Surrogate-model predictions

compound  space group  case  functional  remark  result
rutile O2Ti  -  F hopping between interstitial positions, -1 charge state  ML-estimated HSE06  -  migration barrier 0.46 eV
cubic BN  No. 216  Ga-In pair (GaN–InB)  estimated HSE06  shallow levels aren't counted  E(1+/2+) - E_VBM 1.22 eV
4H-CSi  -  pair made of substitutional Ti on the Si site and substitutional vanadium on the Si site  estimated HSE06  shallow levels aren't counted  E(0/1+) - E_VBM 1.06 eV
monoclinic O2Zr  No. 14  Sr-N pair (Sr_Zr–N_i)  surrogate HSE06  -  Eb for (Sr_Zr–N_i)′′′′ formed from Sr_Zr′′ + N_i′′ (> 0 is attractive) -0.48 eV
hexagonal La2O3  No. 164  C-Mg pair (CLa–MgLa)  estimated HSE06  shallow levels aren't counted  donor ionization energy (0/1+) 4.35 eV
wurtzite GaN  No. 186  In-Nb pair (InGa–NbGa)  ML-predicted HSE06  shallow levels aren't counted  E_CBM - E(1+/2+) 1.11 eV
zinc-blende GaAs  F-43m  F on As's site next to a vacancy of As  ML-predicted HSE06  shallow levels aren't counted  E(0/1+) - E_VBM 0.88 eV
ZrSiO4  I41/amd  C on O's site next to interstitial Li  ML-predicted HSE06  shallow levels aren't counted  E(5+/7+) - E_VBM 1.47 eV
zincblende AlAs  No. 216  C-K pair (C_i–K_i)  ML-HSE06  shallow levels aren't counted  E_CBM - E(1+/2+) 2.08 eV
Si-I  -  Al–vacancy pair (AlSi–VSi)  surrogate HSE06  shallow levels aren't counted  acceptor ionization energy (1−/0) 0.57 eV
rocksalt NZr  -  diffusion of the Mn_N-V_N complex  estimated r2SCAN  -  migration barrier 3.68 eV
monoclinic HfO4Zr  No. 7  Al-W pair (AlHf–WHf), ordered alloy  surrogate HSE06  -  Eb for (Al_Hf–W_Hf)× formed from Al_Hf′ + W_Hf• (> 0 is attractive) 0.37 eV
monoclinic HfO2  -  vanadium hopping between interstitial positions, +5 charge state  ML-predicted HSE06  -  migration barrier 2.17 eV
diamond-cubic Ge  Fd-3m  P on Ge's site next to S on Ge's site  ML-HSE06  shallow levels aren't counted  E(1−/1+) - E_VBM 0.74 eV
wurtzite AlN  -  As hopping between interstitial positions, +1 charge state  ML-estimated r2SCAN  -  migration barrier 1.13 eV
zincblende GaSb  -  Ni hopping between interstitial positions, +1 charge state  surrogate r2SCAN  -  migration barrier 0.28 eV
cubic diamond (C)  -  Be-Ti pair (BeC–TiC)  surrogate HSE06  shallow levels aren't counted  E(0/1+) - E_VBM 0.99 eV
bcc Mo  -  diffusion of the O_Mo-V_Mo complex  ML-predicted r2SCAN  -  migration barrier 1.32 eV
zinc-blende GaP  F-43m  Al on Ga's site next to Be on Ga's site  estimated HSE06  -  Eb for (Al_Ga–Be_Ga)′ formed from Al_Ga× + Be_Ga′ (> 0 is attractive) 0.01 eV
molybdenite (MoS2)  No. 194  Be-P pair (BeMo–PS)  ML-estimated HSE06  shallow levels aren't counted  E(2−/1−) - E_VBM 1.04 eV
cubic Y2O3  Ia-3  Li on Y's site next to Si on Y's site  estimated HSE06  shallow levels aren't counted  E_CBM - E(1+/2+) 5.03 eV
tetragonal OSn  -  Br hopping between interstitial positions, -1 charge state  estimated r2SCAN  -  migration barrier 0.27 eV
tetragonal rutile O2Sn  -  Mg-N pair (MgSn–NO)  estimated HSE06  -  Eb for (Mg_Sn–N_O)′′ formed from Mg_Sn′′ + N_O× (> 0 is attractive) -0.08 eV
rocksalt CTa  -  diffusion of the Cu_C-V_C complex  surrogate r2SCAN  -  migration barrier 3.99 eV
theta-Al2O3  No. 12  Mo-Te pair (MoAl–TeO)  ML-estimated HSE06  -  Eb for (Mo_Al–Te_O)••• formed from Mo_Al•• + Te_O• (> 0 is attractive) 0.24 eV
orthorhombic N2OSi2  -  Ge hopping between interstitial positions, +1 charge state  estimated r2SCAN  -  migration barrier 0.7 eV
zincblende CdTe  No. 216  Be-Cu pair (Be_Cd–Cu_i)  ML-estimated HSE06  -  Eb for (Be_Cd–Cu_i)• formed from Be_Cd× + Cu_i• (> 0 is attractive) 0.1 eV
zincblende SZn  -  Mg-C pair (Mg_Zn–C_i)  estimated HSE06  shallow levels aren't counted  E_CBM - E(2−/1−) 0.68 eV
YF3  Pnma  Hf migration by the interstitial mechanism, orthorhombic, charge +2  ML-estimated HSE06  -  migration barrier 1.73 eV
wurtzite OZn  -  As-Li pair (AsZn–LiZn)  ML-predicted HSE06  shallow levels aren't counted  E(1+/2+) - E_VBM 1.69 eV
bixbyite In2O3  -  Cr hopping between interstitial positions, +2 charge state  ML-predicted r2SCAN  -  migration barrier 1.1 eV
α-quartz O2Si  No. 154  vacancy-C pair (V_O–C_i)  estimated HSE06  -  Eb for (V_O–C_i)× formed from V_O× + C_i× (> 0 is attractive) 2.25 eV